Compound & Space group & System & Theory & Remark & Result \\
\hline
UAsTe & P4/nmm & - & ML-r²SCAN+rVV10 & - & Debye temperature 239 K \\
aluminium niobate & #13 & $\mathrm{v_{Al}}$, at the chemical potential limit most favorable to the defect & ML-r²SCAN with HSE06 band edges & further charges may be stable & formation energy with Fermi level at valence band top (charge +2) 3.31 eV \\
YWN3 & C2/c & - & ML-r²SCAN & - & electron density of states mass 2.8 m_e \\
Zn$_{3}$Mn$_{2}$Sn$_{18}$ & #227 & - & ML-r²SCAN & - & hydrostatic bulk modulus 50 GPa \\
SrMnF$_{6}$ & #166 & - & ML-HSE06 & - & refractive index 1.615 \\
As$_{2}$O$_{3}$F$_{4}$ & #54 & - & ML-r²SCAN+rVV10 & - & electron mass (along c) 0.68 m_e \\
BaAlIn$_{4}$AgRh & #107 & - & ML-r²SCAN & - & interband ε2 (5 eV) 4.75 \\
Y$_{2}$AgBiI$_{2}$O$_{4}$ & #4 & - & ML-r²SCAN shifted to the HSE06 gap & - & direct absorption at 589 nm 0.0 per μm \\
Ca$_{3}$HfPbF$_{12}$ & #225 & - & ML-r²SCAN & - & hydrostatic bulk modulus 86 GPa \\
Pr6AsP3S2 & R3m & - & ML-r²SCAN+rVV10 & - & highest plasma frequency 4.02 eV \\
Al$_{4}$GeO$_{8}$ & #4 & - & ML-r²SCAN & - & electron mass (along c) 0.45 m_e \\
P-4m2 InGaAs2(100) [zincblende (110)] on P-4m2 Ga2AsP(112) [zincblende (110)] & - & - & ML-r²SCAN+rVV10 & - & shortest distance across 2.38 Å \\